# Machine-learning estimates for materials that may not exist (not calculations)

ML-r2SCAN predicts that TbRh2Al3 in P6/mmm has a phonon-limited resistivity at 300 K of 24 μΩ cm.
ML-PBEsol gives CsAg5 in P6/mmm a phonon-limited resistivity at 300 K of 13 μΩ cm.